compound  symmetry  case  functional  remark  result
HfS2  P63/mmc  Cl on S's site  ML-r²SCAN+rVV10 with HSE06 band edges  further charges may be stable  ε(+/0) − E_v 1.84 eV
AlGeAs  P3m1  interchange of one Ge atom and one Al atom, charge: 0  ML-r2SCAN  -  formation energy of a pair of neighbouring anti-site defects 1.01 eV